Output of a DFT surrogate for possibly hypothetical materials (not first-principles results)

K2CaBr4 (space group P2_1/c) by ML-r²SCAN+rVV10 shifted to the HSE06 gap → Abbe number (νd) 37
Rb3Na2CuBiAu (space group R-3m) by ML-r²SCAN+rVV10 → maximum phonon frequency 228 1/cm
YCuTeSe (space group P2_1/c) by ML-r²SCAN+rVV10 → elastic stiffness constant C11 96 GPa
Bi5Ga4Sn (space group P4/mmm) by ML-DFT (r2SCAN) → absorptive part of the interband relative permittivity at 1.5 eV 43
Y2AgGa2 (space group C2/m) by ML-DFT (r2SCAN) → absorptive part of the interband relative permittivity at 1.25 eV 28
amorphous Ti0.7Ta0.3O2.15 by ML-r²SCAN+rVV10 (remark: a learned potential made the glass) → average bond length 1.94 Å
V3S(110)/Sc2Se3(001) interface by ML-r²SCAN+rVV10 with HSE06 band edges (remark: this method failed a lab check) → hole injection barrier 1.0 eV
AcSbO2S (space group Cmcm) by ML-r²SCAN + SOC → magnitude of the valence-band spin splitting 0.0 meV
GeBe2Se3 (space group Cc) by ML-DFT (r2SCAN) → largest piezoelectric shear constant d 7 pC/N
Hf3Cr6Ga5 (space group Immm) by ML-DFT (r2SCAN) → plasmonic quality factor −ε1/ε2 at 633 nm 0.0
Ta2NbNi3Si3 (space group Amm2) by ML-DFT (r2SCAN) → total DOS at the Fermi energy 0.57 per eV per atom
Ca2SiF8 (space group C2/m) by ML-DFT (r2SCAN) → elastic stiffness constant C13 55 GPa
Cr2SnBiH2O8 (space group Pmc2_1) by ML-r²SCAN+U → me* (DOS) 3 m0
YMg5Pt (space group P4/mbm) by ML-DFT (r2SCAN) → minimum principal-axis bare plasma energy ħω_p,min 3.7 eV
Fe2Be2Sc (space group P-4c2) by ML-DFT (r2SCAN) → total DOS at the Fermi energy 0.47 per eV per atom
CrGaTe4 (space group P1) by ML-r²SCAN+rVV10 (remark: probably metallic, and in good metals electrons carry most of the heat) → κ_min 0.32 W/mK